Machine-learning estimates, not calculations

crystal; symmetry; case; method; migration barrier [eV]
silicon carbide; F-43m, no. 216; diffusion of Si-site Cl via Si vacancies, 3C, q=+1; ML-r2SCAN meta-GGA; 5.33
stannic oxide; P4_2/mnm, no. 136; diffusion of O-site Br via O vacancies, rutile, q=+3; surrogate r2SCAN meta-GGA; 2.24